K2Zn2AsP (space group No. 187), V_Zn defect by ML-HSE06 (remark: further charges may be stable) → (+1/0) level relative to the valence band maximum 0.11 eV
Mg6Ti2Ge9N18O (space group No. 164), N_i defect by ML-HSE06 (remark: further charges may be stable) → (+1/0) level relative to the valence band maximum 1.06 eV
BaGaF5 (space group No. 19), Si_Ga defect by ML-HSE06 (remark: further charges may be stable) → (+1/0) level relative to the valence band maximum 7.01 eV
Al4C2SeO (space group I-4), Zn on Al's site by ML-HSE06 (remark: further charges may be stable) → (+1/0) level relative to the valence band maximum 0.30 eV
Ca2PtGeO6 (space group No. 14), V_O defect by ML-HSE06 (remark: further charges may be stable) → (+1/0) level relative to the valence band maximum 1.05 eV
CuAu2F8 (space group No. 14), V_F defect by ML-HSE06 (remark: further charges may be stable) → (+1/0) level relative to the valence band maximum 1.12 eV
Ca2Cd2HgS5 (space group No. 69), Y_Ca defect by ML-DD-RSH-CAM (remark: further charges may be stable) → (+1/0) level relative to the valence band maximum 2.26 eV
BiIrO3 (space group No. 62), V_Ir defect by ML-HSE06 (remark: further charges may be stable) → (+1/0) level relative to the valence band maximum 0.25 eV
TmMoO4F (space group No. 12), C_O defect by ML-HSE06 (remark: further charges may be stable; 4f levels left out) → (+1/0) level relative to the valence band maximum 3.57 eV
Cd2OSe (space group I-42d), Ce on Cd's site by ML-r2SCAN with HSE06 band edges (remark: further charges may be stable) → (+1/0) level relative to the valence band maximum 0.87 eV
AgIn5Se8 (space group No. 111), La_Ag defect by ML-r2SCAN+rVV10 with HSE06 band edges (remark: further charges may be stable) → (+1/0) level relative to the valence band maximum 1.16 eV
Re3Se4F (space group No. 12), Se_F defect by ML-DD-RSH-CAM (remark: further charges may be stable) → (+1/0) level relative to the valence band maximum 0.58 eV
ScInS3 (space group No. 36), S_In defect by ML-r2SCAN+rVV10 with HSE06 band edges (remark: further charges may be stable) → (+1/0) level relative to the valence band maximum 0.89 eV
BaSi(PO4)2 (space group No. 12), As_Si defect by ML-r2SCAN with HSE06 band edges (remark: further charges may be stable) → (+1/0) level relative to the valence band maximum 3.61 eV
Cs2LiAl3F12 (space group No. 166), Ba_Cs defect by ML-r2SCAN with HSE06 band edges (remark: further charges may be stable) → (+1/0) level relative to the valence band maximum 8.21 eV
orthorhombic perovskite BaHfS3, V_S defect by ML-HSE06 (remark: further charges may be stable) → (+1/0) level relative to the valence band maximum 2.06 eV
CsLuO2 (space group R-3m), interstitial O by ML-r2SCAN with HSE06 band edges (remark: further charges may be stable) → (+1/0) level relative to the valence band maximum 0.77 eV
ZnInAlO4 (space group No. 63), Sc_Zn defect by ML-HSE06 (remark: further charges may be stable) → (+1/0) level relative to the valence band maximum 3.32 eV
Li2MoS4 (space group No. 111), V_Mo defect by ML-r2SCAN+rVV10 with HSE06 band edges (remark: further charges may be stable) → (+1/0) level relative to the valence band maximum 0.81 eV
MgZnS2 (space group No. 115), Al_Mg defect by ML-r2SCAN with HSE06 band edges (remark: further charges may be stable) → (+1/0) level relative to the valence band maximum 3.76 eV
InB3N4 (space group P-43m), interstitial N by ML-HSE06 (remark: further charges may be stable) → (+1/0) level relative to the valence band maximum 1.32 eV
Ag2InGaS4 (space group I-4), Cr on Ga's site by ML-DD-RSH-CAM (remark: further charges may be stable) → (+1/0) level relative to the valence band maximum 0.32 eV
Al2O3 (space group No. 167), Mn_Al defect by ML-r2SCAN with HSE06 band edges (remark: further charges may be stable) → (+1/0) level relative to the valence band maximum 3.02 eV
SrSc2O4 (space group No. 15), O_i defect by ML-r2SCAN with HSE06 band edges (remark: further charges may be stable) → (+1/0) level relative to the valence band maximum 0.75 eV